Surrogate-model predictions

At the surrogate r²SCAN+rVV10 level, P63/mcm Y5Ge3(0001) on Im-3m Li(111) shows an ideal work of separation of 1.51 J/m2.